Machine-learning estimates, not calculations

{"compound": "ZrW2(100) (Fd-3m)/NaH(100) (Fm-3m) interface", "method": "estimated r2SCAN+rVV10", "remark": "this method failed a lab check: work of separation", "W_sep [J/m²]": 1.38}